Learned estimates of DFT results for possibly hypothetical materials.

Li3MoN3 [Cc] | ML-DFT-HSE06 | predicted Eg (with SOC) 3.03 eV